Task: estimate the ML-HSE06+D3 result for Bi6S8Se3W (C2/m, no. 12).
Answer: predicted band gap Eg 0.50 eV

Q: What does ML-HSE06 give for C3CdCsO6 (R3, no. 146)?
A: The predicted band gap Eg is 4.76 eV.

Q: What does ML-DD-r2SCANH with spin-orbit coupling give for P3Rb5Si (Pnma, no. 62)?
A: The predicted band gap Eg is 2.10 eV.

Q: What does ML-HSE06 give for C11H10N2 (P-1, no. 2)?
A: The predicted band gap Eg is 3.44 eV.